Surrogate-model predictions

[surrogate HSE06] ZnTe [F-43m], lithium–nickel defect pair (Liᵢ–Niᵢ) (remark: shallow levels aren't counted): ε(2+/+) − E_v = 0.18 eV
[estimated HSE06] diamond cubic Si, chromium–hydrogen defect pair (Crᵢ–Hᵢ) (remark: shallow levels aren't counted): ε(+/0) − E_v = 0.24 eV
[ML-predicted HSE06] monoclinic HfO₂ [P2₁/c], nitrogen–manganese defect pair (N_{O}–Mnᵢ) (remark: shallow levels aren't counted): ε(0/−) − E_v = 4.09 eV
[surrogate HSE06] InGaZnO₄ [P2/m], beryllium–potassium defect pair (Be_{In}–Kᵢ), an ordered alloy (remark: shallow levels aren't counted): ε(+/0) − E_v = 0.47 eV
[surrogate HSE06] zincite (ZnO), barium–vacancy defect pair (Ba_{Zn}–V_{Zn}) (remark: shallow levels aren't counted): ε(+/0) − E_v = 0.41 eV
[estimated HSE06] wurtzite GaN, strontium–carbon defect pair (Sr_{Ga}–Cᵢ) (remark: shallow levels aren't counted): ε(0/−) − E_v = 2.43 eV
[estimated HSE06] alpha-Ge, cobalt–silicon defect pair (Co_{Ge}–Si_{Ge}) (remark: shallow levels aren't counted): ε(0/−) − E_v = 0.45 eV
[surrogate HSE06] alpha-Al₂O₃, nickel–manganese defect pair (Ni_{Al}–Mnᵢ) (remark: shallow levels aren't counted): ε(+/0) − E_v = 3.91 eV
[ML-estimated HSE06] hexagonal La2O3 [P-3m1], N on O's site next to interstitial Cl (remark: shallow levels aren't counted): ε(3+/2+) − E_v = 1.7 eV
[surrogate HSE06] monoclinic ZrO2 [P21/c], N on O's site next to interstitial Fe (remark: shallow levels aren't counted): ε(+/0) − E_v = 2.95 eV
[ML-predicted HSE06] low quartz (SiO₂), hafnium–lithium defect pair (Hf_{Si}–Li_{Si}) (remark: shallow levels aren't counted): ε(0/−) − E_v = 2.1 eV
[ML-HSE06] β-Si₃N₄, arsenic–iron defect pair (As_{Si}–Feᵢ) (remark: shallow levels aren't counted): ε(2+/+) − E_v = 2.1 eV
[estimated HSE06] sphalerite ZnSe, oxygen–hydrogen defect pair (O_{Se}–Hᵢ) (remark: shallow levels aren't counted): ε(+/−) − E_v = 1.86 eV
[surrogate HSE06] ordered Hf₀.₅Zr₀.₅O₂ [Pc], tantalum–tungsten defect pair (Ta_{Hf}–W_{Zr}), an ordered alloy (remark: shallow levels aren't counted): ε(−/3−) − E_v = 4.98 eV
[surrogate HSE06] β-Ga₂O₃, cadmium–iron defect pair (Cd_{Ga}–Feᵢ) (remark: shallow levels aren't counted): ε(+/0) − E_v = 2.56 eV
[ML-HSE06] wurtzite AlN, barium–chromium defect pair (Ba_{Al}–Crᵢ) (remark: shallow levels aren't counted): ε(3+/2+) − E_v = 0.07 eV
[ML-predicted HSE06] cubic diamond (C), nitrogen–scandium defect pair (N_{C}–Sc_{C}) (remark: shallow levels aren't counted): ε(−/2−) − E_v = 5.15 eV
[ML-HSE06] 4H-SiC [P63mc], Sr on C's site next to interstitial H (remark: shallow levels aren't counted): ε(2+/+) − E_v = 0.58 eV